At the ML-HSE06 level, LiBSe2 (space group C2/m) shows a reflectance below the gap of 0.14.

At the ML-r2SCAN and HSE06 level, CaSrCu2O4 (space group Amm2) shows a reflectance below the gap of 0.13.

According to ML-HSE06, LiUO2(AsO4) (space group P-1) has a reflectance below the gap of 0.07.

At the ML-HSE06 level, CuPtF6 (space group R-3) shows a reflectance below the gap of 0.08.

At the ML-r2SCAN and r2SCAN+rVV10 level, AgBS2 (space group P-1) shows a reflectance below the gap of 0.15.

According to ML-HSE06, Ca2MgHfS5 (space group Cmc2_1) has a reflectance below the gap of 0.16.

According to ML-HSE06, CuSc2(As2O7)2 (space group P-1) has a reflectance below the gap of 0.08.

At the ML-r2SCAN and HSE06 level, Ca4AcO(BO3)3 (space group Cm) shows a reflectance below the gap of 0.068.